Estimates for ideal, clean interfaces

According to ML-r²SCAN+rVV10, C2/m Ni$_{3}$Sn$_{4}$(001) grown on I-42d AgGaS$_{2}$(101) (remark: this method failed a lab check: work of separation) has a W$_{sep}$ of 1.08 J m⁻². At the ML-r²SCAN+rVV10 level, Fm-3m CeO$_{2}$(111) grown on I-42d CuInS$_{2}$(110) shows a W$_{sep}$ of 0.7 J m⁻². According to ML-r²SCAN+rVV10, P6$_{3}$/mmc SrAgP(0001) grown on Fm-3m PbS(111) has a W$_{sep}$ of 2.06 J m⁻². At the ML-r²SCAN+rVV10 level, P6$_{3}$/mmc NiSb(10-10) grown on Cmcm La$_{3}$TaO$_{7}$(100) (remark: this method failed a lab check: work of separation) shows a W$_{sep}$ of 0.65 J m⁻². At the ML-r²SCAN+rVV10 level, I4/mcm W$_{5}$Si$_{3}$(110) grown on P6$_{3}$/mmc Zr(10-10) shows a W$_{sep}$ of 4.39 J m⁻². According to ML-r²SCAN+rVV10, Fm-3m LaSb(100) on P-3m1 NiTe2(0001) has a W$_{sep}$ of 0.79 J m⁻². According to ML-r²SCAN+rVV10, Pm-3m KZnF3(110) on Pnnm FeSe2(101) has a W$_{sep}$ of 0.7 J m⁻². At the ML-r²SCAN+rVV10 level, P6$_{3}$/mmc Mg(0001) grown on P6$_{3}$/mcm Hf$_{5}$Ge$_{3}$(0001) shows a W$_{sep}$ of 2.2 J m⁻².